Surrogate-model predictions for known or invented materials (not first-principles results)

We ran ML-r²SCAN+rVV10 with HSE06 band edges on an I self-interstitial (I<sub>i</sub>) in SrCa<sub>2</sub>GeI<sub>2</sub> (F222, No. 22) (under the most favorable growth conditions for the defect) (remark: further charges may be stable) and found that its formation energy with Fermi level at valence band top (charge -1) is 3.2 eV.